Caption: SrCaAsF unit cell. ML-estimated bulk modulus B: 48.7 GPa.
Caption: Yb3ScP4 unit cell. ML-estimated bulk modulus B: 108 GPa.
Caption: Si2Au unit cell. ML-estimated bulk modulus B: 198 GPa.
Caption: Cu₂P₂₃ unit cell. ML-estimated bulk modulus B: 31.3 GPa.